Compound, Method, Interface energy [J/m²]
Pd2Ga on top of ZnTe(001), ML-r2SCAN, 0.91
ZrSi2 on top of InAlAs2(110), ML-r2SCAN, 0.56
ScAl3 on top of Ga2AsP(110), ML-r2SCAN, 0.55
Er5Si3 on top of ZnTe(001), ML-r2SCAN, -0.44
PdSb2 on top of GaN(000-1), ML-r2SCAN, 1.76
MoAl5 on top of c-BN(001), ML-r2SCAN, 2.70
YC2 on top of ZnSe(110), ML-r2SCAN, -0.81
YTe on top of InGaAs2(110), ML-r2SCAN, -0.25
Cr on top of CdZnTe2(110), ML-r2SCAN, 1.87
Ru on top of CdTe(110), ML-r2SCAN, 1.66
CaAu5 on top of ZnO(0001), ML-r2SCAN, -0.40
TiOs on top of CdTe(001), ML-r2SCAN, 1.18
Mo2B on ZnS(110), ML-r2SCAN, 1.68
TaNi2 on top of CdS(000-1), ML-r2SCAN, 0.69
Au3Cu on top of Si(100), ML-r2SCAN, 0.47
Fe on InGaAs2(110), ML-r2SCAN, 3.39